Estimates, from a fitted model

Columns: ML-estimated direct gap [eV]; ML-estimated thermal conductivity [W/(m K)]; ML-estimated bandgap [eV]; ML-estimated bulk modulus K [GPa]
Eu3Ag2Si2S8 is 2.41, 1.02, 2.32, 48.3
GeS0.13Se0.87 is 1.24, 1.31, 1.21, 36.6
Sn0.98Ag0.02O is 2.59, 4.62, 1.23, 34.1
Gd3GaS6 is 2.73, 1.40, 2.77, 75
Rb4AlSbW2O11 is 4.63, 1.03, 3.84, 41.1
YAgSe2 (P3m1) is 2.18, 0.95, 1.93, 53
InSiSe3 is 2.23, 1.32, 1.78, 36.7
C3H18N3Bi1.94Sb0.06I9 is 2.19, 0.94, 1.31, 12.1
Se0.95O0.05 is 1.88, 1.03, 1.89, 14.2
CaRe2PbO7 is 0.73, 2.33, 0.57, 134
NaGeAs is 1.08, 2.78, 0.89, 38.1
Cs2Cd3Ge2S8 is 3.50, 0.81, 3.06, 24.8
(CeH3NH3)3Bi2I9 is 1.79, 1.13, 1.57, 13.6
La0.52Bi1.48S3 is 1.39, 0.65, 0.97, 49.2
CdIn2S0.2Se3.8 is 1.82, 1.79, 1.70, 35.5
MoCl2O8 is 4.41, 1.79, 4.21, 15.5
CeClBN2 (P21/m) is 2.63, 4.66, 3.04, 86
Eu3Ag2Ge2Te8 is 1.23, 0.68, 1.08, 31.6
DyInSbAs is 0.79, 8.1, 0.40, 66
RbEuPSe4 is 1.55, 0.91, 1.93, 19.5
EuErCuSe3 (Pnma) is 1.70, 1.20, 1.75, 51
LiKS2In2Se2 is 2.96, 1.75, 2.76, 29.9
Sn0.18Ge0.82S (Pnma) is 1.49, 1.00, 1.46, 35.4
DyCa2O4 is 5.03, 3.05, 4.81, 114
GeSe0.3S0.7 is 1.45, 1.44, 1.45, 38.4
PrGaAs2 (C222_1) is 0.98, 2.95, 0.71, 77
Sb4Mg2Mn2O15 is 2.92, 7.0, 2.73, 173
Sr3CsNbO6 is 4.45, 0.98, 4.02, 77
TbSBr is 3.70, 1.66, 3.38, 29.9
BeSe2 is 2.35, 4.83, 2.24, 75
La12SmGa6FeO30 is 4.02, 2.51, 3.58, 123
EuDyCuS3 (Pnma) is 1.77, 1.36, 1.85, 59